ML-r²SCAN predicts that Zr5Ge4 [P4_12_12] has a cohesion energy of 5.82 eV per atom.

ML-r²SCAN gives Hf3GaN5 [Cm] a cohesion energy of 6.63 eV per atom.

ML-r2SCAN+rVV10 gives Bi2Zn3P4 [Pm] a cohesion energy of 2.81 eV per atom.

ML-r2SCAN+rVV10 gives PbNa4Si2Te6 [P-42_1c] a cohesion energy of 3.15 eV per atom.